tungsten disulfide (space group P6_3/mmc), Fe_{W}
functional: ML-r2SCAN+rVV10 with HSE06 band edges
remark: further charges may be stable
charge-state transition level (1+/0) referenced to the VBM: 0.17 eV

Ga17O21N3 (space group P1), N_{i}
functional: ML-r2SCAN with HSE06 band edges
remark: further charges may be stable
charge-state transition level (1+/0) referenced to the VBM: 2.00 eV

copper aluminum oxide (space group P6_3/mmc), Pm_{Cu}
functional: ML-hybrid DFT (HSE06)
remark: further charges may be stable; 4f levels left out
charge-state transition level (1+/0) referenced to the VBM: 2.90 eV

CaCuP (space group Pnma), Ca_{i}
functional: ML-hybrid DFT (HSE06)
remark: further charges may be stable
charge-state transition level (1+/0) referenced to the VBM: 0.44 eV

Be2Te7Br6 (space group Pnnm), Se on Br's site
functional: ML-hybrid DFT (HSE06)
remark: further charges may be stable
charge-state transition level (1+/0) referenced to the VBM: 0.38 eV

C16H6O8Pb2 (space group C2/m), Cl on O's site
functional: ML-DD-RSH-CAM
remark: further charges may be stable
charge-state transition level (1+/0) referenced to the VBM: 2.73 eV

C4H8Li2O8 (space group P-1), N on O's site
functional: ML-r2SCAN+rVV10 with HSE06 band edges
remark: further charges may be stable
charge-state transition level (1+/0) referenced to the VBM: 2.37 eV

Au2O(TeO3)2 (space group Pba2), H_{i}
functional: ML-hybrid DFT (HSE06)
remark: further charges may be stable
charge-state transition level (1+/0) referenced to the VBM: 2.09 eV

RhOF (space group R-3), V_{F}
functional: ML-hybrid DFT (HSE06)
remark: further charges may be stable
charge-state transition level (1+/0) referenced to the VBM: 0.84 eV

Al4TiO8 (space group C2/m), Nb_{Ti}
functional: ML-hybrid DFT (HSE06)
remark: further charges may be stable
charge-state transition level (1+/0) referenced to the VBM: 3.26 eV

Ba3Sc2Si3P2O17 (space group P1), Si_{Ba}
functional: ML-r2SCAN with HSE06 band edges
remark: further charges may be stable
charge-state transition level (1+/0) referenced to the VBM: 3.54 eV

Y2WO6 (space group P212121), Cl on O's site
functional: ML-hybrid DFT (HSE06)
remark: further charges may be stable
charge-state transition level (1+/0) referenced to the VBM: 3.99 eV

V2O3(TeO4)2 (space group C2/c), Ir on V's site
functional: ML-hybrid DFT (HSE06)
remark: further charges may be stable
charge-state transition level (1+/0) referenced to the VBM: 1.44 eV

LiCuBO3 (space group P2_1/c), Cu_{Li}
functional: ML-r2SCAN with HSE06 band edges
remark: further charges may be stable
charge-state transition level (1+/0) referenced to the VBM: 1.79 eV

Ba2SeS (space group R-3m), F on Se's site
functional: ML-hybrid DFT (HSE06)
remark: further charges may be stable
charge-state transition level (1+/0) referenced to the VBM: 2.92 eV

In2AsP (space group R3m), As_{In}
functional: ML-r2SCAN with HSE06 band edges
remark: further charges may be stable
charge-state transition level (1+/0) referenced to the VBM: 0.75 eV

LuNbO4 (space group C2/c), interstitial H
functional: ML-DD-RSH-CAM
remark: further charges may be stable
charge-state transition level (1+/0) referenced to the VBM: 4.59 eV

Ag2CdGeTe4 (space group Pmn21), As on Ge's site
functional: ML-r2SCAN with HSE06 band edges
remark: further charges may be stable
charge-state transition level (1+/0) referenced to the VBM: 0.38 eV

CaAuGaO4 (space group Pnna), Co on Au's site
functional: ML-r2SCAN with HSE06 band edges
remark: further charges may be stable
charge-state transition level (1+/0) referenced to the VBM: 0.83 eV

Sr2HfO4 (space group I4/mmm), Nb_{Hf}
functional: ML-hybrid DFT (HSE06)
remark: further charges may be stable
charge-state transition level (1+/0) referenced to the VBM: 3.90 eV

RhSbSe (space group P213), Cl on Se's site
functional: ML-hybrid DFT (HSE06)
remark: further charges may be stable
charge-state transition level (1+/0) referenced to the VBM: 1.12 eV

lithium orthoniobate (space group I-43m), Cl_{O}
functional: ML-hybrid DFT (HSE06)
remark: further charges may be stable
charge-state transition level (1+/0) referenced to the VBM: 4.42 eV

ScAlN2 (space group Pmc2_1), O_{N}
functional: ML-r2SCAN with HSE06 band edges
remark: further charges may be stable
charge-state transition level (1+/0) referenced to the VBM: 3.55 eV

NiAu2F8 (space group P2_1/c), V_{F}
functional: ML-DD-RSH-CAM
remark: further charges may be stable
charge-state transition level (1+/0) referenced to the VBM: 3.05 eV